These calculated values have been blurred a little, so none is exact

Task: estimate the approximate HSE06 result for a nearest-neighbor pair of Sn at a Hf site and Lu replacing a Hf atom in monoclinic HfO2 [P21/c].
Answer: stabilization energy of the pair in Lu_Hf(-1) + Sn_Hf(0) → Lu_Hf–Sn_Hf(-1) -0.25 eV

Task: estimate the approximate HSE06 result for the nearest-neighbour configuration of Fe substituting for Ga and an empty N lattice site in wurtzite GaN.
Answer: binding energy (attraction positive) for Fe_Ga(-1) + v_N(0) → Fe_Ga–v_N(-1) 1.86 eV

Q: What does approximate HSE06 give for Y on the Zr site in monoclinic ZrO2 (remark: the host may rearrange around Y_Zr(+1))?
A: The +1/0 thermodynamic level (from VBM) is 0.88 eV.